Estimated by a model fitted to DFT

- 4H-SiC, As interstitial migration, 3+ charge state: ML-r2SCAN migration barrier 2.61 eV
- zincblende ZnTe, H interstitial migration, 1- charge state: ML-predicted r2SCAN migration barrier 0.85 eV
- rutile TiO₂, Cr interstitial migration, 2+ charge state: surrogate r2SCAN migration barrier 1.42 eV